# A fitted model's guesses for materials that may not exist (not first-principles results)

Calculations on Tm2O3 (110) grown on ZnGeP2 (110) with ML-r²SCAN+rVV10 with HSE06 band edges (remark: 4f levels left out) yield a band offset VBM(Tm2O3) − VBM(ZnGeP2) of -2.91 eV.